{"formula": "Sr₃P₄", "sg": "Fdd2, no. 43", "case": "substitutional O on the P site (OP)", "xc": "ML-HSE06 hybrid DFT", "remark": "further charges may be stable", "transition level above valence band (0/-1) [eV]": 0.84}
{"formula": "Ba₃(BSe₃)P", "sg": "P6₃/mmc, no. 194", "case": "substitutional Be on the B site (BeB)", "xc": "ML-HSE06 hybrid DFT", "remark": "further charges may be stable", "transition level above valence band (0/-1) [eV]": 0.40}
{"formula": "La₂GaTeAsSe₂", "sg": "Cm, no. 8", "case": "vacancy on the Te sublattice (VTe)", "xc": "ML-HSE06 hybrid DFT", "remark": "further charges may be stable", "transition level above valence band (0/-1) [eV]": 0.99}
{"formula": "BiScS3", "sg": "P21/m", "case": "V on Bi's site", "xc": "ML-r2SCAN+rVV10 with HSE06 band edges", "remark": "further charges may be stable", "transition level above valence band (0/-1) [eV]": 1.21}
{"formula": "PtP₂ (platinum diphosphide)", "sg": "Pa3̄, no. 205", "case": "substitutional C on the P site (CP)", "xc": "ML-DD-RSH-CAM", "remark": "further charges may be stable", "transition level above valence band (0/-1) [eV]": 0.00}
{"formula": "Mg₂(AsO₃)N", "sg": "Pnma, no. 62", "case": "substitutional Ir on the Mg site (IrMg)", "xc": "ML-r2SCAN with HSE06 band edges", "remark": "further charges may be stable", "transition level above valence band (0/-1) [eV]": 3.66}
{"formula": "YBO₂Se", "sg": "Cmc2₁, no. 36", "case": "substitutional Ca on the Y site (CaY)", "xc": "ML-DD-RSH-CAM", "remark": "further charges may be stable", "transition level above valence band (0/-1) [eV]": 0.71}
{"formula": "SiAs₂O₇", "sg": "P6₃/m, no. 176", "case": "substitutional Ga on the Si site (GaSi)", "xc": "ML-HSE06 hybrid DFT", "remark": "further charges may be stable", "transition level above valence band (0/-1) [eV]": 0.90}